Estimated by a model fitted to DFT

F-43m AlP(111)A grown on Amm2 KNbO$_{3}$(100) by surrogate r²SCAN+rVV10 => ideal work of separation (W$_{sep}$) 0.6 J/m2
Im-3m V(110) grown on F-43m AlAs(110) by surrogate r²SCAN+rVV10 (remark: this method failed a lab check: work of separation) => ideal work of separation (W$_{sep}$) 3 J/m2